Calculated results with some random noise added

Beryllium at an aluminum site paired with an Y_Al substitution in wurtzite AlN was studied in approximate HSE06, where its binding energy of the pair in charge state -1 equals 0.45 eV.